formula & symmetry & method & smallest principal plasma frequency [eV] \\
\hline
SrAg2In3 & C2/m & ML-r²SCAN & 2.94 \\
Se₄Ir₂In₅ & P2/m & ML-r²SCAN & 1.63 \\
V₄NiSn & Cmc2₁ & ML-r²SCAN & 1.33 \\
I8RhIr2 & C2/m & ML-r²SCAN+rVV10 & 0.96 \\